Surrogate-model predictions

We ran ML-predicted r2SCAN+rVV10 on I41/amd YSi2(001) on Pbam Bi2Al4O9(100) (remark: this method failed a lab check: work of separation) and found that its ideal work of separation is 0.3 J m-2.